# Output of a DFT surrogate for real and hypothetical materials (not simulated directly)

crystal & space group & theory & electron Frohlich coupling \\
\hline
Ca$_3$Au$_3$P$_2$S$_8$ & P1 & ML-r²SCAN & 2.22 \\
ZnPt(SeO4)3 & R3c & ML-r²SCAN & 3.13 \\
SbBO3 & Cc & ML-r²SCAN+rVV10 and r²SCAN & 2.35 \\
Ag$_2$BeSiS$_4$ & I$\bar{4}$ & ML-r²SCAN & 0.49 \\
RbNdO$_2$ & P6$_3$/mmc & ML-r²SCAN & 2.73 \\
InSCl & Pnma & ML-r²SCAN+rVV10 and r²SCAN & 1.56 \\
BaZr$_5$O$_{11}$ & P2$_1$/c & ML-r²SCAN & 4.4 \\
Ga$_2$GeTe & I$\bar{4}$2d & ML-r²SCAN+rVV10 and r²SCAN & 0.056 \\
SeO & C2 & ML-r²SCAN+rVV10 and r²SCAN & 0.94 \\
Cu$_4$TiSb$_4$ & I$\bar{4}$2m & ML-r²SCAN & 0.147 \\
Y$_2$Ag$_2$O$_2$SeS & P4mm & ML-r²SCAN & 1.30 \\
CaZr(SO4)3 & R3c & ML-r²SCAN & 9.0 \\
Y$_2$AlIn$_4$Sb$_5$As$_2$ & Cc & ML-r²SCAN+rVV10 and r²SCAN & 0.231 \\
Ba(BH$_4$)$_2$ & Pbcn & ML-r²SCAN & 5.4 \\
LaTeI & P4/nmm & ML-r²SCAN+rVV10 and r²SCAN & 1.52 \\
Zn2MoO4(SiO3) & P21 & ML-r²SCAN & 5.9 \\
ZnGa$_2$Se$_2$S$_2$ & C2 & ML-r²SCAN+rVV10 and r²SCAN & 0.49 \\
LaBN$_2$ & C2/c & ML-r²SCAN & 2.04 \\
SrTiVPO8 & I222 & ML-r²SCAN & 6.3 \\
ZrNiPb & F$\bar{4}$3m & ML-r²SCAN & 0.188 \\
Cs$_2$LiTaS$_4$ & P$\bar{1}$ & ML-r²SCAN+rVV10 and r²SCAN & 4.7 \\
CaMg$_4$TaSi$_2$AsO$_{14}$ & P$\bar{3}$1c & ML-r²SCAN & 3.29 \\
SrAg$_2$O$_2$ & Pa$\bar{3}$ & ML-r²SCAN & 1.70 \\
Bi2TeS2 & Immm & ML-r²SCAN+rVV10 and r²SCAN & 0.57 \\